Surrogate-model predictions

BaPd(010) (Cmcm) on NbRu(110) (P4/mmm) was studied in ML-estimated r2SCAN+rVV10, where its interfacial work of separation equals 1.95 J/m².
HfMo2(110) (Fd-3m) on KCl(100) (Fm-3m) was studied in ML-estimated r2SCAN+rVV10 (remark: this method failed a lab check: work of separation), where its interfacial work of separation equals 0.86 J/m².
CaMg2Bi2(0001) (P-3m1) on Mg2PN3(100) (Cmc2_1) was studied in ML-estimated r2SCAN+rVV10, where its interfacial work of separation equals 0.89 J/m².
Within ML-estimated r2SCAN+rVV10, CoB(001) (Pnma) on ScB12(100) (Fm-3m) is found to have an interfacial work of separation of 4.24 J/m².
Within ML-estimated r2SCAN+rVV10, Li(110) on MgO(110) (rock salt structure) (remark: this method failed a lab check: a work of adhesion's change between two substrates) is found to have an interfacial work of separation of 1.91 J/m².
TiAlN2(001) (P4/mmm) [rock salt (100)] on Cr2AlC(10-10) (P6_3/mmc) was studied in ML-estimated r2SCAN+rVV10, where its interfacial work of separation equals 1.83 J/m².
Within ML-estimated r2SCAN+rVV10, Cu(111) on Ti-ended Ti3SiC2(0001) (312 MAX structure) (remark: this method has passed no lab check, and failed one on pairs that react) is found to have an interfacial work of separation of 4.14 J/m².
Within ML-estimated r2SCAN+rVV10, P6/mmm TaB2(0001) on P6/mmm ThNi2(10-11) is found to have an interfacial work of separation of 4.14 J/m².
Within ML-estimated r2SCAN+rVV10, Ni(110) (Fm-3m) on SrBi2Ta2O9(100) (Cmc2_1) (remark: this method failed a lab check: work of separation) is found to have an interfacial work of separation of 1.82 J/m².
Within ML-estimated r2SCAN+rVV10, Pd(111) on top of Sc-terminated ScB2(11−21) (aluminium diboride type) (remark: this method has passed no lab check, and failed one on pairs that react) is found to have an interfacial work of separation of 3.53 J/m².
Ga(010) on top of TiC(001) (rock salt type) was studied in ML-estimated r2SCAN+rVV10 (remark: this method has passed no lab check, and failed one on pairs that react), where its interfacial work of separation equals 1.84 J/m².
Within ML-estimated r2SCAN+rVV10, Re(0001) (P6_3/mmc) on InP(111)A (F-43m) (remark: this method failed a lab check: work of separation) is found to have an interfacial work of separation of 3.26 J/m².
Co2B(211) (I4/mcm) on Co2MnGa(110) (Fm-3m) was studied in ML-estimated r2SCAN+rVV10, where its interfacial work of separation equals 4.33 J/m².
Within ML-estimated r2SCAN+rVV10, CaTe(100) (Fm-3m) on SrZn2P2(10-11) (P-3m1) is found to have an interfacial work of separation of 0.4 J/m².
Within ML-estimated r2SCAN+rVV10, HfH2(101) (I4/mmm) on CaAgP(10-10) (P-62m) (remark: this method failed a lab check: work of separation) is found to have an interfacial work of separation of 1.84 J/m².
Ti3Se4(10-10) (P6_3/m) on Y4C5(010) (Pbam) was studied in ML-estimated r2SCAN+rVV10, where its interfacial work of separation equals 2.33 J/m².
Within ML-estimated r2SCAN+rVV10, P63/mmc Tm(0001) on Fm-3m NbN(100) is found to have an interfacial work of separation of 2.98 J/m².
Within ML-estimated r2SCAN+rVV10, Ti2C(100) (Fd-3m) on Cu2CdGeTe4(001) (I-42m) (remark: this method failed a lab check: work of separation) is found to have an interfacial work of separation of 2.14 J/m².
Ta(110) on top of Mo2N(100) (anti-anatase type) was studied in ML-estimated r2SCAN+rVV10 (remark: this method has passed no lab check, and failed one on pairs that react), where its interfacial work of separation equals 4.45 J/m².
Within ML-estimated r2SCAN+rVV10, MgSe(100) (Fm-3m) on CsPbF3(100) (Pm-3m) is found to have an interfacial work of separation of 0.54 J/m².
Within ML-estimated r2SCAN+rVV10, Al(111) on AlF3(10−10) (rhombohedral trifluoride structure) (remark: this method failed a lab check: a work of adhesion's change between two substrates) is found to have an interfacial work of separation of 0.29 J/m².
I4/mmm Pt2Si(101) on P-3m1 Ho2O2Se(01-11) was studied in ML-estimated r2SCAN+rVV10 (remark: this method failed a lab check: work of separation), where its interfacial work of separation equals 1.09 J/m².
Within ML-estimated r2SCAN+rVV10, Hf(0001) on top of AlF3(01−12) (rhombohedral trifluoride type) (remark: this method failed a lab check: a work of adhesion's change between two substrates) is found to have an interfacial work of separation of 1.06 J/m².
FeRh(100) (Pm-3m) on HgCdO2(100) (C2/m) was studied in ML-estimated r2SCAN+rVV10 (remark: this method failed a lab check: work of separation), where its interfacial work of separation equals 3.3 J/m².